# Learned estimates of DFT results for possibly hypothetical materials (not simulated directly)

Crystal; Symmetry; Functional; net magnetic moment μ [μ_B/atom]
Ti₆Sb₃RhSe₆; P-6m2; ML-PBEsol; 0.000